Task: estimate the ML-r²SCAN and r²SCAN+rVV10 result for monoclinic K$_{3}$Y$_{2}$AcSe$_{6}$ (C2/m, no. 12).
Answer: ε$_{s}$ 11.1

Task: estimate the ML-r²SCAN and r²SCAN+rVV10 result for monoclinic Nd$_{2}$Sc$_{3}$Cr$_{2}$S$_{15}$ (C2/m, no. 12).
Answer: ε$_{s}$ 15.0

Task: estimate the ML-DFT (r2SCAN) result for LaYMo2O9 (P21/c).
Answer: ε$_{s}$ 13.0

Task: estimate the ML-r²SCAN+U and HSE06 result for monoclinic Fe$_{2}$(OH)$_{3}$Cl (ferrous hydroxychloride) (C2/m, no. 12).
Answer: ε$_{s}$ 7.1

Q: What does ML-r²SCAN and r²SCAN+rVV10 give for monoclinic Ga$_{2}$AlPO$_{3}$ (Cm, no. 8)?
A: The ε$_{s}$ is 9.5.

Task: estimate the ML-DFT (r2SCAN) result for monoclinic InPO$_{4}$·2H$_{2}$O (P2$_{1}$/c, no. 14).
Answer: ε$_{s}$ 6.39

Task: estimate the ML-r²SCAN and r²SCAN+rVV10 result for triclinic YScZn$_{3}$InSe$_{6}$ (P-1, no. 2).
Answer: ε$_{s}$ 22.1

Q: What does ML-DFT (r2SCAN) give for monoclinic KNa$_{2}$Cl$_{3}$·2H$_{2}$O (C2/c, no. 15)?
A: The ε$_{s}$ is 6.02.

Task: estimate the ML-r²SCANh result for rhombohedral Ba$_{2}$TiNb$_{2}$O$_{6}$(BO$_{3}$)$_{2}$ (R-3, no. 148).
Answer: ε$_{s}$ 19.6

Q: What does ML-DFT (r2SCAN) give for triclinic Ca$_{4}$BeAl$_{2}$Zn$_{3}$Ga$_{6}$O$_{20}$ (P-1, no. 2)?
A: The ε$_{s}$ is 10.6.

Task: estimate the ML-r²SCANh result for monoclinic GdGeO$_{3}$Cl (C2/m, no. 12).
Answer: ε$_{s}$ 11.1

Q: What does ML-DFT (r2SCAN) give for PrNdTa2Br2O7 (P21)?
A: The ε$_{s}$ is 24.2.